Machine-learning estimates, not calculations

ML-estimated HSE06 run on α-Al2O3 (R-3c), Lu on Al's site next to interstitial K (remark: shallow levels aren't counted) finished: transition level above valence band (+1/-1) = 7.38 eV
estimated HSE06 run on Si-I, platinum at a substitutional site neighboring nitrogen at an interstitial site (Pt(Si)–Nᵢ) (remark: shallow levels aren't counted) finished: transition level above valence band (+1/0) = 0.34 eV